# Machine-learning estimates for materials that may not exist

With ML-r2SCAN, we obtain for Ti2RhCu3 (space group Fddd, No. 70) a rms Fermi velocity of 2.54 ×10⁵ m/s.
With ML-r2SCAN+rVV10, we obtain for C9H12B4Se (space group P-1, No. 2) a cohesive energy of 4.94 eV/atom.
Calculations on LiBS3 (space group P21/c) with ML-r2SCAN+rVV10 shifted to the HSE06 gap yield a birefringence at long wavelengths of 0.255.
With ML-r2SCAN, we obtain for InFeBi6Pt2 (space group C2/m, No. 12) an elastic constant (C33) of 87 GPa.
Calculations on Sn3O4F4 (space group P21/c) with ML-r2SCAN+rVV10 yield a volume of 12.6 Å³/atom.
With ML-r2SCAN, we obtain for Yb2YHfP4 (space group P2/m) a daylight through a 10 nm film of 39.6 %.
Calculations on Ni5Fe3Sb2 (space group Cmcm, No. 63) with ML-r2SCAN yield a reflectance (550 nm) of 55.4 %.
Calculations on K3Bi2ThS6 (space group C2/m, No. 12) with ML-r2SCAN+rVV10 yield an electron density of states mass of 1.08 m_e.